Rough figures, taken from calculations and perturbed at random.

Estimated barrier to migration along the (0 0 1) plane for diffusion of interstitial In in bulk 2H-molybdenum disulfide (P63/mmc, singly positive) (remark: r2SCAN's barrier changed by -0.25 eV from the smaller supercell to the larger, so it may not be converged in the cell's size) (approximate r²SCAN): 1.90 eV.
Our approximate HSE06 estimate of the migration barrier Em in the [1 2 -1] direction for Br migration by the interstitial mechanism in LiTaO3 (R3c, rhombohedral, charge +1) is about 1.22 eV.
With exchange and correlation described by approximate HSE06, the 3D migration energy barrier Em for diffusion of interstitial N in wurtzite beryllium oxide (P63mc, singly negative) is 1.6 eV.
Question: For Ag migration by the interstitial mechanism in SnO2 (P42/mnm, rutile, charge +1), what is the migration barrier Em in the [0 0 1] direction in approximate r²SCAN? Answer: about 0.12 eV.
Next is diffusion of interstitial Br in fluorite-type calcium fluoride (Fm-3m, singly positive), where approximate r²SCAN puts the 3D migration energy barrier Em at 1.61 eV.
Density functional theory with approximate r²SCAN puts the 3D migration energy barrier Em for diffusion of interstitial As in anatase titanium dioxide (I41/amd, net charge +5) at about 1.72 eV.
